Neural-network predictions for real and hypothetical materials (not simulated directly):

Task: estimate the ML-r²SCAN result for Y5Ir2O12 (R3m).
Answer: shear modulus 68 GPa